Output of a DFT surrogate for materials that may not exist.

ML-HSE06 run on Li2O2 [No. 136] finished: predicted band-gap energy = 4.97 eV
ML-HSE06 run on InFeCl4 [No. 2] finished: predicted band-gap energy = 2.34 eV
ML-HSE06 run on ordered CuSb0.5As1.5 [No. 6] finished: predicted band-gap energy = 0.00 eV
ML-HSE06+D3 run on CdZn3(SeH)Se3Cl [No. 11] finished: predicted band-gap energy = 2.57 eV
ML-evGW0 run on Fe3GeO6 [R3] finished: predicted band-gap energy = 1.33 eV
ML-HSEsol run on Cs2MnSnSe4 [No. 121] finished: predicted band-gap energy = 2.63 eV
ML-HSE06 run on Sr2CaP2 [No. 12] finished: predicted band-gap energy = 1.76 eV
ML-HSE06+D3 run on PbPd8O2(Hf2O5)7(HfO3) [P1] finished: predicted band-gap energy = 2.10 eV
an ML model of an optimally tuned hybrid with spin-orbit coupling run on Tl4As2S5 [No. 8] finished: predicted band-gap energy = 1.84 eV
ML-HSE06 run on Sr2Ti2MnVO8 [No. 2] finished: predicted band-gap energy = 1.61 eV
ML-HSE06 run on KRbCa3PtHfTa2O13 [No. 63] finished: predicted band-gap energy = 3.32 eV
ML-HSE06+D3 run on Cd3Ga8O3N8HF [Pmn21] finished: predicted band-gap energy = 2.11 eV
ML-HSE06 run on Ba3Al2Se6 [No. 45] finished: predicted band-gap energy = 3.01 eV
ML-HSE06 run on TeC5O6N2H2 [No. 15] finished: predicted band-gap energy = 2.66 eV
ML-HSE06 run on Ni2InNbO6 [No. 146] finished: predicted band-gap energy = 4.17 eV
ML-HSE06 run on NaBiTeSe [No. 216] finished: predicted band-gap energy = 1.70 eV
ML-HSE06 run on Sr6ScRh3Se10F4 [No. 3] finished: predicted band-gap energy = 1.47 eV
ML-HSE06 run on Ca2CrRhO6 [No. 14] finished: predicted band-gap energy = 0.39 eV
ML-HSE06 run on SrZnO2 [No. 122] finished: predicted band-gap energy = 3.47 eV
ML-HSE06 run on Y2InVO6 [P21/c] finished: predicted band-gap energy = 3.03 eV
ML-HSE06 run on ZrVS4 [No. 10] finished: predicted band-gap energy = 0.19 eV
ML-HSEsol run on Cs4Sb2IBr2Cl9 [No. 123] finished: predicted band-gap energy = 0.38 eV
ML-HSE06 run on Na23InBAs7S32 [No. 8] finished: predicted band-gap energy = 2.96 eV
ML-HSE06 run on CuMo6Se8 [R-3] finished: predicted band-gap energy = 0.00 eV